Machine-learning estimates, not calculations

{"compound": "SiGe", "space_group": "F-43m", "system": "migration of interstitial C, ordered zinc-blende, charge -2", "method": "ML-estimated HSE06", "diffusion barrier [eV]": 0.91}